Q: What does ML-r2SCAN with HSE06's shift give for amorphous Co40Zr37Si23 oxide (remark: a learned potential made the glass; this method failed a lab check)?
A: The predicted Tauc gap energy ET is 4.47 eV.

Task: estimate the ML-r2SCAN+rVV10 result for amorphous In2O3-SnO2-ZnO (molar ratio 46:30.7:23.4) (remark: a learned potential made the glass).
Answer: formation energy per atom (E_form) -1.74 eV atom⁻¹

Q: What does ML-r2SCAN with HSE06 band edges give for a F_O center in Sr4Sn3O10 (I4/mmm) (in the growth that favours it most) (remark: further charges may be stable)?
A: The formation energy with the Fermi level at midgap is -0.51 eV.

Task: estimate the ML-r2SCAN+rVV10 with HSE06 band edges result for a Pt(111) contact to single-layer PdS2 (remark: this method failed a lab check).
Answer: Schottky barrier Φn 0.79 eV

Q: What does ML-DFT-r2SCAN give for KSc2H2S2 (I4/mmm)?
A: The incompressibility is 54 GPa.

Q: What does ML-r2SCAN with HSE06 band edges give for Y2Au in contact with AlAs(001) (remark: this method failed a lab check)?
A: The Schottky barrier Φn is 0.35 eV.

Task: estimate the ML-r2SCAN+rVV10 result for a TaSe2 contact to single-layer ZrNCl.
Answer: unrelaxed W_sep 0.23 J/m2

Q: What does ML-DFT-r2SCAN give for Cu3Ru on top of amorphous ZrO2 (remark: a learned potential made the glass; this method failed a lab check)?
A: The Φm,eff is 4.12 eV.

Q: What does ML-DFT-r2SCAN give for Sr3In6Ga2Rh4 (Cmm2)?
A: The ħω_p is 3.43 eV.

Q: What does ML-DFT-HSE06 give for K3CoO3 (P-1)?
A: The ion-clamped dielectric constant is 2.88.

Q: What does ML-r2SCAN+rVV10 with HSE06 band edges give for a V_Hg center in HgBeTe2 (I-42d) (in the growth that favours it most) (remark: further charges may be stable)?
A: The formation energy with the Fermi level at midgap is 0.18 eV.

Task: estimate the ML-r2SCAN, quasi-harmonic to first order result for SbMgCu2 (P4mm).
Answer: αV/3 at 300 K (r2SCAN) 22.0 ×10⁻⁶ K⁻¹

Q: What does ML-r2SCAN+rVV10 with HSE06 band edges give for the anti-PbCl2-type Cs2S(001)/tetragonal SnO2(110) heterojunction?
A: The valence-band offset (Cs2S minus SnO2) is 2.65 eV.

Q: What does ML-r2SCAN+rVV10 give for the (110) surface of KPtCu (Imma)?
A: The specific surface energy is 0.79 J/m2.

Q: What does ML-DFT-r2SCAN give for SrBiCuS3 (Cmcm)?
A: The ion-clamped dielectric constant is 8.4.

Q: What does ML-DFT-r2SCAN give for Y2NiCu2 (C2/m)?
A: The ħω_p is 3.30 eV.

Task: estimate the ML-DFT-r2SCAN result for the (10-14) surface of TiW3C4 (R-3m).
Answer: workfunction 4.20 eV

Task: estimate the ML-r2SCAN+rVV10 with HSE06 band edges result for cubic Sc2O3(110) with a fcc Cu(100) overlayer (remark: this method failed a lab check).
Answer: Schottky barrier Φn 2.10 eV

Task: estimate the ML-DFT-r2SCAN result for an amorphous SiO2–HfO2 dielectric stack incorporating a layer of Pb–Ti–O with cation fractions of 75% Pb and 25% Ti (remark: a learned potential made the glass; this method failed a lab check; the HfO2 is largely crystalline).
Answer: Vt shift -0.736 V

Q: What does ML-r2SCAN+rVV10 give for AgSnMo6Se6S2 (P1)?
A: The incompressibility is 67 GPa.

Q: What does ML-r2SCAN+rVV10 give for MgPtGa4 (I4/mcm)?
A: The incompressibility is 92 GPa.

Task: estimate the ML-DFT-HSE06 result for Zr3MnCu2Rh3O15 (F-43m).
Answer: predicted bandgap energy 0.04 eV

Q: What does ML-DFT-r2SCAN give for KLi4Ta3B12 (P6/mmm)?
A: The ħω_p is 3.55 eV.

Q: What does an ML model of the study of a defect (r2SCAN, against HSE06's band edges) give for an Ag_i center in Zn2Ni2HgSe5 (P42/mbc) (remark: further charges may be stable)?
A: The ΔEf of the defect at midgap under optimal growth conditions for its formation is 0.81 eV.